Surrogate-model predictions

Task: estimate the ML-r²SCAN result for migration of the vanadium interstitial in gallium monophosphide (q = +3).
Answer: migration barrier 1.3 eV

Q: What does ML-estimated HSE06 give for substitutional Ca on the Hf sublattice paired with interstitial C in monoclinic HfO2?
A: The binding energy (positive if they attract) (Ca_Hf(-2) + C_i(+1) → Ca_Hf–C_i(-1)) is 1.14 eV.

Task: estimate the surrogate HSE06 result for Pt migration by the interstitial mechanism in C (Fd-3m) (diamond-cubic, charge +2).
Answer: migration barrier 4.43 eV

Q: What does ML-predicted HSE06 give for the nearest-neighbour pair of substitutional S on the O site and Cu at an interstitial site in hexagonal La2O3 (remark: shallow levels aren't counted)?
A: The transition level for +2/+1 relative to the VBM is 1.9 eV.

Q: What does ML-estimated HSE06 give for the nearest-neighbour pair of one Ag atom in place of a host Al atom and the Zn_Al substitutional defect in alpha-Al2O3 (remark: shallow levels aren't counted)?
A: The depth of the 0/-1 level below the CBM is 7.03 eV.

Q: What does ML-predicted HSE06 give for Nb substituting for W immediately neighbouring B at a site normally held by W in bulk 2H-WS2 (remark: shallow levels aren't counted)?
A: The depth of the -1/-2 level below the CBM is 0.78 eV.

Task: estimate the ML-predicted HSE06 result for substitutional In on the Ga site with a single N interstitial as its nearest neighbour in β-Ga2O3 (remark: shallow levels aren't counted).
Answer: location of ε(0/-1) above the valence band edge 2.76 eV

Task: estimate the estimated HSE06 result for substitutional Li on the Mg site with the Hf-on-Mg substitution as its nearest neighbour in MgO (Fm-3m) (remark: shallow levels aren't counted).
Answer: ε(+1/0) − E_V 5.72 eV